Surrogate-model predictions

formula	space group	case	functional	remark	result
MgO	Fm-3m	C migration by the vacancy mechanism, rock-salt, on O's site, paired with a vacancy of O, charge +2	estimated r2SCAN	-	migration barrier 2.85 eV
aluminum nitride	-	pair made of a substitutional Mo impurity at the Al site and a substitutional Zn impurity at the Al site (Mo_Al–Zn_Al)	ML-HSE06	shallow levels aren't counted	transition level above valence band (0/-1) 3.89 eV
beta-silicon nitride	-	pair made of a substitutional Ga impurity at the N site and a substitutional Ge impurity at the Si site (Ga_N–Ge_Si)	surrogate HSE06	-	binding energy (positive if they attract) (Ga_N(-2) + Ge_Si(-2) → Ga_N–Ge_Si(-4)) -0.72 eV
gallium(III) nitride	-	pair made of a substitutional C impurity at the Ga site and a substitutional Ca impurity at the Ga site (C_Ga–Ca_Ga)	ML-HSE06	-	binding energy (positive if they attract) (C_Ga(+1) + Ca_Ga(0) → C_Ga–Ca_Ga(+1)) 1.52 eV